Estimates for ideal, clean interfaces

ML-predicted r2SCAN+rVV10 predicts that P42/mnm TaO2(100) on Pnma LaRhO3(110) (remark: this method failed a lab check: work of separation) has an ideal work of separation (W_sep) of 1.6 J/m^2.

ML-predicted r2SCAN+rVV10 gives Pnnm InS(100) on I-42d CuInS2(110) an ideal work of separation (W_sep) of 0.6 J/m^2.